Estimates, from a fitted model

For each compound: ML-estimated longitudinal sound speed [km s⁻¹]; ML-estimated energy of formation [eV/atom]
Ag0.04Cu2.96SbSe4 3.95 -0.22
CaNi5As 5.4 -0.35
Zn0.74Fe0.18Mn0.02Mg0.06Al1.99O4 8.8 -3.05
Rb5Ga3Se7 2.78 -1.20
Os0.4Fe2.6C 5.7 0.05
RbBiSi2O6 4.25 -2.50
YbCoSb 3.97 -0.69
Zr3Si2Sn 6.0 -0.92
SBr4 (space group C2/c) 2.05 -0.13
CeP2 5.2 -1.23
Cd3Co2Si3O12 6.7 -2.19
ZrPd2 4.60 -0.77
Ni4Sb7.4Sn4.6 4.22 -0.22
AuF 2.10 -0.55
Cu0.67Ag0.33InTe2 (space group I-42d) 3.42 -0.31
H2Ir3 4.83 0.12
NdMg4 4.60 -0.11
Ca3Ga2Ti3O12 7.9 -3.13
VFe2 6.1 -0.12
Sr2CaIr0.98Ru0.02O6 5.6 -2.36
TbCoSb 4.36 -0.76
Ti2BS 8.2 -1.25
CuP 5.4 -0.13
Ti5.024Ge2.44Al0.5092Mn0.0268 6.4 -0.65
ZnSiNi2Sb2 4.70 -0.30
BaCa3Ti3CO12 6.9 -3.19
NdGe4S2Br7 2.76 -0.95
RbSnBr5 2.04 -1.19
Mg2Si0.44Ge0.11Sn0.44Bi0.01 5.9 -0.26
Pr2Mn3Ag9P7 4.31 -0.40
FeI3 2.28 -0.30
Ba3Be2Fe4CoO12 5.9 -2.34